Rough figures, taken from calculations and perturbed at random

m-hafnium oxide, complex formed by a Nb-on-Hf substitution and a Si-on-Hf substitution (NbHf–SiHf) by approximate HSE06 (remark: some electrons of Si_Hf(-2) may be the host's own) => E_bind (n-type limit, E_F = E_c, energy cost of separating the pair) -0.31 eV
corundum (alumina), complex formed by a Zn-on-Al substitution and interstitial H (Zn_Al–H_i) by approximate HSE06 => E_bind (n-type limit, E_F = E_c, energy cost of separating the pair) 0.08 eV
cubic indium oxide, complex formed by a F-on-O substitution and a Sn-on-In substitution (FO–SnIn) by approximate HSE06 => E_bind (F_O• + Sn_In• ⇌ (F_O–Sn_In)••, energy cost of separating the pair) -0.25 eV
silicon, complex formed by a substitutional Au dopant and interstitial Li (Au_Si–Li_i) by approximate HSE06 => E_bind (Au_Si× + Li_i• ⇌ (Au_Si–Li_i)•, energy cost of separating the pair) 0.52 eV